Crystal  Symmetry  Method  Result
WPd2  #227  ML-DFT (r2SCAN)  plasma frequency 5.32 eV
Cu3Cd2Ga  #194  ML-DFT (r2SCAN)  plasma frequency 6.31 eV
Ta3FeAg2Sn2Ge  #62  ML-DFT (r2SCAN)  plasma frequency 2.17 eV
Y3Cu4Si4  #71  ML-r²SCAN+rVV10  plasma frequency 3.30 eV
SrAg2ZnRh  Imm2  ML-DFT (r2SCAN)  plasma frequency 4.47 eV
SrCaGa4  #44  ML-DFT (r2SCAN)  plasma frequency 2.93 eV
Ca5Sn3O  #140  ML-DFT (r2SCAN)  plasma frequency 1.87 eV
Mg4Pt2ZnSi  #187  ML-DFT (r2SCAN)  plasma frequency 5.15 eV
Y2Al4Ga3Sn  #115  ML-DFT (r2SCAN)  plasma frequency 4.86 eV
AlSi6BPt16  P-3m1  ML-DFT (r2SCAN)  plasma frequency 3.61 eV
Te2MgSe4Sn3  #115  ML-DFT (r2SCAN)  plasma frequency 2.99 eV
NbPt5Zn2  #139  ML-DFT (r2SCAN)  plasma frequency 3.47 eV
LaRhGa3  Cmcm  ML-r²SCAN, from the Fermi surface  mean plasma frequency 3.51 eV
Ba4V3Zn21Cu2  P-6  ML-DFT (r2SCAN)  plasma frequency 2.06 eV
SrIrPd2Ga4  #166  ML-DFT (r2SCAN)  plasma frequency 4.65 eV
Ca2PdPt3  #166  ML-DFT (r2SCAN)  plasma frequency 4.16 eV